Surrogate-model predictions

When ZrTe3 (10-1) [P21/m] on top of Ta2C (0001) [P-3m1] is calculated with ML-estimated r²SCAN+rVV10, the work of separation is 2.64 J/m². When SiSe2 (010) [Ibam] on top of SrCl2 (111) [Fm-3m] is calculated with ML-estimated r²SCAN+rVV10, the work of separation is 0.2 J/m². We ran ML-estimated r²SCAN+rVV10 on HfSi2 (021) [Cmcm] on top of Mo (110) [Im-3m] and found that its work of separation is 4.04 J/m². When P4/mbm Nb3B2(100) on C2 Ni5Ge3(100) is calculated with ML-estimated r²SCAN+rVV10, the work of separation is 4.42 J/m². We ran ML-estimated r²SCAN+rVV10 on P-3m1 SnS2(0001) on R-3m KSmS2(10-11) and found that its work of separation is 0.22 J/m². When Ta3N5 (001) [Cmcm] on top of ZnGa2O4 (111) [Fd-3m] is calculated with ML-estimated r²SCAN+rVV10, the work of separation is 2.71 J/m². When TiTc (110) [Pm-3m] on top of InNbO4 (110) [P2/c] is calculated with ML-estimated r²SCAN+rVV10 (remark: this method failed a lab check: work of separation), the work of separation is 2.41 J/m². We ran ML-estimated r²SCAN+rVV10 on YbPd (110) [Pm-3m] on top of Nb2C (100) [Pnma] and found that its work of separation is 2.73 J/m². When ErMg (100) [Pm-3m] on top of RbF (100) [Fm-3m] is calculated with ML-estimated r²SCAN+rVV10 (remark: this method failed a lab check: work of separation), the work of separation is 0.53 J/m². We ran ML-estimated r²SCAN+rVV10 on RuO2 (101) [P42/mnm] on top of ThIr5 (10-10) [P6/mmm] and found that its work of separation is 3.73 J/m². When LuIr2 (110) [Fd-3m] on top of TaC (100) [Fm-3m] is calculated with ML-estimated r²SCAN+rVV10, the work of separation is 3.34 J/m². When P-3m1 TiTe2(0001) on Pnma Ca2Si(100) is calculated with ML-estimated r²SCAN+rVV10 (remark: this method failed a lab check: work of separation), the work of separation is 0.95 J/m². When ZnS (110) [F-43m] on top of Ba2ZrO4 (001) [I4/mmm] is calculated with ML-estimated r²SCAN+rVV10, the work of separation is 0.51 J/m². When LiZn (111) [Fd-3m] on top of YSi2 (103) [I41/amd] is calculated with ML-estimated r²SCAN+rVV10, the work of separation is 1.39 J/m². We ran ML-estimated r²SCAN+rVV10 on P-6m2 WN(0001) on Pm-3m TbHg(111) and found that its work of separation is 4 J/m². When K2PtCl4 (001) [P4/mmm] on top of BaSiF6 (10-10) [R-3m] is calculated with ML-estimated r²SCAN+rVV10, the work of separation is 0.46 J/m². When Ni2In3 (01-11) [P-3m1] on top of YNi2 (111) [Fd-3m] is calculated with ML-estimated r²SCAN+rVV10, the work of separation is 2.92 J/m². We ran ML-estimated r²SCAN+rVV10 on ScSb (100) [Fm-3m] on top of Tm (0001) [P63/mmc] and found that its work of separation is 2.12 J/m². When Mg2Sn (111) [Fm-3m] on top of NdSe2 (10-2) [P21/c] is calculated with ML-estimated r²SCAN+rVV10, the work of separation is 0.91 J/m². We ran ML-estimated r²SCAN+rVV10 on In (101)/C49-structured HfSi2 (111) (remark: this method has passed no lab check, and failed one on pairs that react) and found that its work of separation is 1.39 J/m². We ran ML-estimated r²SCAN+rVV10 on Gd2Sn2O7 (110) [Fd-3m] on top of BiAlO3 (11-20) [R3c] and found that its work of separation is 1.38 J/m². When Tc (0001) [P63/mmc] on top of NdGa2 (10-11) [P6/mmm] is calculated with ML-estimated r²SCAN+rVV10, the work of separation is 3.38 J/m². When Sc5Ge3 (10-10) [P63/mcm] on top of Zr5Si3 (10-11) [P63/mcm] is calculated with ML-estimated r²SCAN+rVV10, the work of separation is 3 J/m². When BaO (100) [Fm-3m] on top of ZnGeP2 (100) [I-42d] is calculated with ML-estimated r²SCAN+rVV10, the work of separation is 1.1 J/m². When Ti3AlN (100) [Pm-3m] on top of MgAl2O4 (100) [Fd-3m] is calculated with ML-estimated r²SCAN+rVV10 (remark: this method failed a lab check: work of separation), the work of separation is 2.45 J/m². When I4/mcm Ba3SiO5(110) on R-3c LaAlO3(01-12) is calculated with ML-estimated r²SCAN+rVV10, the work of separation is 1.76 J/m². We ran ML-estimated r²SCAN+rVV10 on ScPt3 (100) [Pm-3m] on top of HfN (100) [Fm-3m] and found that its work of separation is 3.66 J/m². When ThN (111) [Fm-3m] on top of Ho2O2Se (0001) [P-3m1] is calculated with ML-estimated r²SCAN+rVV10 (remark: this method failed a lab check: work of separation), the work of separation is 3.01 J/m². We ran ML-estimated r²SCAN+rVV10 on Hf2Ge (101) [I4/mcm] on top of AuZn (100) [Pm-3m] and found that its work of separation is 3.07 J/m². We ran ML-estimated r²SCAN+rVV10 on TiSi2 (010) [Fddd] on top of Ta2C (0001) [P-3m1] and found that its work of separation is 4.41 J/m². When Ho (0001) [P63/mmc] on top of LaS (100) [Fm-3m] is calculated with ML-estimated r²SCAN+rVV10, the work of separation is 1.4 J/m². We ran ML-estimated r²SCAN+rVV10 on CoGe (110) [C2/m] on top of VB2 (10-12) [P6/mmm] and found that its work of separation is 4.16 J/m².